Approximate values: calculated results with some random noise added.

Note that the approximate DFT (r2SCAN) barrier to long-range migration in three dimensions for diffusion of interstitial Ru in zinc-blende ZnTe (net charge 0, unpaired electrons: 2) (remark: The search reached its limit of time before it had tried every likely hop, so a lower path is likelier than usual) is about 0.7 eV.
Here the migration barrier along [0 0 1] for diffusion of interstitial Li in zircon-type ZrSiO4 (singly positive) is given by approximate hybrid DFT (HSE06) as 0.3 eV.
Method: approximate hybrid DFT (HSE06); property: barrier to long-range migration in three dimensions; structure: diffusion of interstitial S in wurtzite BeO (doubly negative); value: about 3.79 eV.
Density functional theory with approximate hybrid DFT (HSE06) puts the migration barrier along [0 0 1] for diffusion of interstitial Ru in rutile TiO2 (doubly positive) (remark: The test that the top is a first-order saddle didn't settle) at 3.36 eV.
In the approximate DFT (r2SCAN) description of diffusion of interstitial Au in rutile GeO2 (triply positive), the migration barrier along [0 0 1] is 0.64 eV.
Property: barrier to long-range migration in three dimensions; system: diffusion of interstitial Ga in zinc-blende BN (singly positive); approximate DFT (r2SCAN) value: about 5.46 eV.
Applied to diffusion of interstitial Ru in zircon-type HfSiO4 (doubly positive) (remark: At the highest saddle the closed shell isn't the lowest electronic state; If the spin changes on the way, to 2 unpaired electrons, the barrier in r2SCAN could be as low as 1.84 eV; If the spin changes on the way, to 2 unpaired electrons, the barrier in HSE06 could be as low as 1.96 eV), approximate hybrid DFT (HSE06) gives the migration barrier along [0 0 1] as 2.4 eV.
The migration energy in the (0 0 1) plane obtained with approximate hybrid DFT (HSE06) for Si migration by the interstitial mechanism in InGaAs2 (P-4m2, ordered zinc-blende, charge +2) is about 0.78 eV.
